Every entry in this file is a machine-learned estimate of what the listed functional would return, not a calculated or measured result. Some random noise has been added.

For the Ti_i defect added to a dopant-vacancy complex of composition Bi2V in Ge (remark: all defects neutral), we find the ML-HSE06 incremental interstitial binding energy to be 2.17 eV.
In the ML-HSE06 description of the Auᵢ–Mg_Si center in zinc blende SiGe (#216, an ordered alloy), the binding energy (positive if they attract) (between neutral defects) is 1.4 eV.
The ML-HSE06 number for the complex binding energy (positive = bound) for neutral pair from neutral constituents of O on Ge's site next to interstitial O in diamond-cubic Ge (Fd-3m) is 1.5 eV.
Property: attachment energy (one extra neutral interstitial joining a neutral cluster, positive if bound); system: one ruthenium atom in an interstitial position held at a vacancy whose nearest neighbours include one C in Ge (germanium); ML-HSE06 value: about 4.5 eV.
Result for a platinum–gold defect pair (Pt_i–Au_i) in diamond cubic Si, ML-HSE06 level, binding energy (positive if they attract) (between neutral defects): 1.39 eV.
Property: association energy (isolated defects minus complex) for neutral defects; system: Ag on Si's site next to Sc on Si's site in diamond cubic Si (Fd-3m); ML-HSE06 value: about 1.35 eV.
[ML-HSE06] The sequential binding energy (energy with which the preformed neutral cluster holds one further neutral interstitial) for an interstitial titanium atom added to the vacancy-dopant cluster Mg3V in diamond-cubic Ge (Fd-3m) is 2.53 eV.
For Sb_Ge-C_Ge in Ge, the pair binding energy (energy cost of separating the pair) for neutral pair from neutral constituents at the ML-HSE06 level of theory is 0.2 eV.
When Br on Ge's site next to Nb on Ge's site in diamond-cubic Ge (Fd-3m) is treated with ML-HSE06, the complex binding energy (neutral pair from neutral constituents, positive = bound) is 1.77 eV.
In ML-HSE06, the binding energy (positive if they attract) (between neutral defects) associated with a Cuᵢ-Zr_Si pair in zincblende Si₀.₅Ge₀.₅ (F4̄3m, an ordered alloy) is about 2.0 eV.
